crystal  theory  remark  work of separation [J/m²]
PbS(100)/CrB(010) interface  ML-r2SCAN+rVV10  this method failed a lab check  2.49
Cmcm InPO4(011) on Fm-3m HfO2(110)  ML-r2SCAN+rVV10  this method failed a lab check  1.49
PbSe(110)/SrTiO3(100) interface  ML-r2SCAN+rVV10  this method failed a lab check  0.59
HgI2(001)/rhombohedral BaTiO3(11-20) interface  ML-r2SCAN+rVV10  this method failed a lab check  0.30
InSb(110)/Ag2BaGeS4(100) interface  ML-r2SCAN+rVV10  this method failed a lab check  0.59
TbAs(100)/YSi(111) interface  ML-r2SCAN+rVV10  this method failed a lab check  1.32
AlInN2(110) [wurtzite (10-10)]/triclinic HfZrO4(101) [baddeleyite (-101)] interface  ML-r2SCAN+rVV10  this method failed a lab check  2.35
Fm-3m YH2(111) on P4/mmm MnPt(101)  ML-r2SCAN+rVV10  this method failed a lab check  2.35
Fm-3m SnTe(111) on Fd-3m Si(111)  ML-r2SCAN+rVV10  this method failed a lab check  1.39
TaSe3(001)/Cu2SiS3(010) interface  ML-r2SCAN+rVV10  this method failed a lab check  0.30
I4/mcm CoSn2(100) on Pnma SnS(100)  ML-r2SCAN+rVV10  this method failed a lab check  0.51
TaN(10-11) [P-62m]/PtO2(010) interface  ML-r2SCAN+rVV10  this method failed a lab check  4.53
Ta(111)/Sn(100) interface, fit 3  ML-r2SCAN+rVV10  this method failed a lab check  3.28
IrO2(110)/LaOBr(001) interface  ML-r2SCAN+rVV10  this method failed a lab check  0.59
Fm-3m Al(100) on I-4 InPS4(100)  ML-r2SCAN+rVV10  this method failed a lab check  0.78
Mg(0001)/ErSb(100) interface, fit 2  ML-r2SCAN+rVV10  this method failed a lab check  0.90
LiPd(10-10)/1T'-MoTe2(001) interface  ML-r2SCAN+rVV10  this method failed a lab check  1.27
I-42d AgAlTe2(101) on F-43m BeTe(110)  ML-r2SCAN+rVV10  this method failed a lab check  0.29
BaMoO3(110)/WSe2(0001) interface  ML-r2SCAN+rVV10  this method failed a lab check  0.39
P63/mmc Hf2S(0001) on P63/mmc Hf3Al3C5(0001)  ML-r2SCAN+rVV10  this method failed a lab check  3.52
TaTe2(20-1)/Hf3Al3C5(0001) interface  ML-r2SCAN+rVV10  this method failed a lab check  1.55
As2Te3(001)/BaHI(001) interface  ML-r2SCAN+rVV10  this method failed a lab check  0.19
Cu3Au(111)/NaScO2(0001) interface  ML-r2SCAN+rVV10  this method failed a lab check  0.54
Ti3Se4(10-10)/Sr3SiO5(110) interface  ML-r2SCAN+rVV10  this method failed a lab check  1.41
LaNi2(111)/TlAu(110) [Pm-3m] interface  ML-r2SCAN+rVV10  this method failed a lab check  2.09
Sb2Te(0001)/cubic C(100) interface, fit 4  ML-r2SCAN+rVV10  this method failed a lab check  1.69
NaBr(110)/Hf2N2S(01-11) interface  ML-r2SCAN+rVV10  this method failed a lab check  0.42
BeO(11-20)/LiBr(100) interface  ML-r2SCAN+rVV10  this method failed a lab check  0.40
TiN(100)/Pd(111) interface  ML-r2SCAN+rVV10  this method failed a lab check  2.64
Ar(100)/Ca3VN3(100) interface  ML-r2SCAN+rVV10  this method failed a lab check  0.16
ZnF2(101)/Na3P(0001) interface  ML-r2SCAN+rVV10  this method failed a lab check  0.81
ZrSi2(010)/ThSe2(100) interface  ML-r2SCAN+rVV10  this method failed a lab check  1.53